Q: What does ML-DFT (r2SCAN) give for HfSn11O24 in Pmmm?
A: The static dielectric constant κ is 12.5.

Task: estimate the ML-DFT (r2SCAN) result for Ba3Tb2O6 in I4/mmm.
Answer: static dielectric constant κ 29.9

Task: estimate the ML-DFT (r2SCAN) result for AgAuSc2O4 in P-6m2.
Answer: static dielectric constant κ 12.8

Q: What does ML-DFT (r2SCAN) give for GaB3As4 in P-43m?
A: The static dielectric constant κ is 11.1.

Task: estimate the ML-DFT (r2SCAN) result for C4H4BaO6 in Pm.
Answer: static dielectric constant κ 5.92

Q: What does ML-DFT (r2SCAN) give for AlIn2Ga9Te6S12 in P21/m?
A: The static dielectric constant κ is 10.0.

Q: What does ML-hybrid DFT (HSE06) give for Li3AlGe3Bi3B3O18 in P-1?
A: The static dielectric constant κ is 15.2.

Q: What does ML-r2SCAN+U, with HSE06's ε∞ give for Ni3PtGe2O8 in Pmc21?
A: The static dielectric constant κ is 8.3.

Task: estimate the ML-r2SCAN+U and HSE06 result for quadruple perovskite GdCu3Fe4O12.
Answer: static dielectric constant κ 25.8

Q: What does ML-DFT (r2SCAN) give for Fr2Rh2SO7 in C2/c?
A: The static dielectric constant κ is 8.7.

Task: estimate the ML-DFT (r2SCAN) result for AlV4S8 in R3m.
Answer: static dielectric constant κ 14.4

Q: What does ML-r2SCAN and r2SCAN+rVV10 give for InSbSiSe5 in Pc?
A: The static dielectric constant κ is 18.5.

Task: estimate the ML-r2SCAN+rVV10 and HSE06 result for Sr6Nb2O11 in P1.
Answer: static dielectric constant κ 16.0

Q: What does ML-DFT (r2SCAN) give for SmAgUO5 in P21/c?
A: The static dielectric constant κ is 16.4.

Q: What does ML-DFT (r2SCAN) give for Cs2Se4O9 in I-42d?
A: The static dielectric constant κ is 8.6.

Q: What does ML-DFT (r2SCAN) give for Ca3Gd4Lu2H12O18 in P-1?
A: The static dielectric constant κ is 13.6.

Q: What does ML-DFT (r2SCAN) give for Nb3Ga3AgSb3O17 in Pc?
A: The static dielectric constant κ is 36.1.

Task: estimate the ML-DFT (r2SCAN) result for Ag2CdSiTeS3 in Cm.
Answer: static dielectric constant κ 10.2

Task: estimate the ML-r2SCAN+U and HSE06 result for NiGaCrO4 in P4122.
Answer: static dielectric constant κ 9.1

Q: What does ML-r2SCAN+U and HSE06 give for Ca(AsO3)2 in Pa-3?
A: The static dielectric constant κ is 9.8.

Task: estimate the ML-DFT (r2SCAN) result for BaNaLa10ScS22 in P-1.
Answer: static dielectric constant κ 16.3

Q: What does ML-DFT (r2SCAN) give for BaMn2As2 in P-3m1?
A: The static dielectric constant κ is 15.7.

Task: estimate the ML-DFT (r2SCAN) result for TiNbSbO6 in P1.
Answer: static dielectric constant κ 40.1

Task: estimate the ML-DFT (r2SCAN) result for PbMgZnF6 in P-31c.
Answer: static dielectric constant κ 12.8